Task: estimate the ML-r2SCAN+rVV10 result for Tm2Te5O13 [P-1, No. 2] (remark: 4f levels left out).
Answer: predicted band gap 3.36 eV

Q: What does ML-r²SCAN give for LaYPd5Ge2 [P4/mmm, No. 123]?
A: The predicted band gap is 0.00 eV.

Q: What does ML-GGA-PBEsol give for MnRe3C2 [P63/mmc]?
A: The predicted band gap is 0.00 eV.

Task: estimate the ML-r2SCAN+rVV10 result for Li2CaO3 [C2/m].
Answer: predicted band gap 3.42 eV

Q: What does ML-r²SCAN give for ScTa15Nb9Ge3 [Cmmm]?
A: The predicted band gap is 0.00 eV.

Q: What does ML-r2SCAN+rVV10 give for La4BiAsS2 [P2/m, No. 10]?
A: The predicted band gap is 0.00 eV.

Q: What does ML-r2SCAN+rVV10 give for YAuZrTe3 [P21/m]?
A: The predicted band gap is 0.00 eV.

Task: estimate the ML-r2SCAN+rVV10 result for Li3Ti8Pt8NiSn3Sb5 [R3m, No. 160].
Answer: predicted band gap 0.80 eV

Q: What does ML-r2SCAN+rVV10 give for Mo4H12Mg3N20 [P-1, No. 2]?
A: The predicted band gap is 1.87 eV.

Task: estimate the ML-TASK result for Hf2Ni2GaSb [Cm, No. 8].
Answer: predicted band gap 0.60 eV

Task: estimate the ML-r²SCAN result for ScPtSi3 [P2/m, No. 10].
Answer: predicted band gap 0.00 eV

Q: What does ML-r²SCAN give for La4PdCu8 [Pmm2, No. 25]?
A: The predicted band gap is 0.00 eV.

Task: estimate the ML-GGA-PBEsol result for Ca3Mg4Nb5In [Pm].
Answer: predicted band gap 0.00 eV

Q: What does ML-GGA-PBEsol give for Zr3Mg3Ru2Al [P-62m, No. 189]?
A: The predicted band gap is 0.00 eV.

Q: What does ML-r²SCAN give for Y2Cu4Ga3Sn [P-4m2, No. 115]?
A: The predicted band gap is 0.00 eV.

Task: estimate the ML-r²SCAN result for Li6PtIn2 [P-62m, No. 189].
Answer: predicted band gap 0.00 eV

Task: estimate the ML-r²SCAN result for LaSc2Bi2Te [P3m1, No. 156].
Answer: predicted band gap 0.00 eV

Task: estimate the ML-r2SCAN+rVV10 result for InAl2P3 [I-4m2, No. 119].
Answer: predicted band gap 1.88 eV

Task: estimate the ML-r2SCAN+rVV10 result for CsVW2S6 [P-62m, No. 189].
Answer: predicted band gap 1.09 eV

Task: estimate the ML-r²SCAN result for Ta6GeBi [P4/mmm, No. 123].
Answer: predicted band gap 0.00 eV

Q: What does ML-r²SCAN give for CrSnTeO6 [Cmmm, No. 65]?
A: The predicted band gap is 0.31 eV.

Task: estimate the ML-r2SCAN+rVV10 result for BaS8 [C2, No. 5].
Answer: predicted band gap 1.75 eV

Task: estimate the ML-r²SCAN result for RuIrCu [P4/nmm].
Answer: predicted band gap 0.00 eV

Q: What does ML-r2SCAN+rVV10 give for Ca3ZnTa2O9 [P-3m1]?
A: The predicted band gap is 3.80 eV.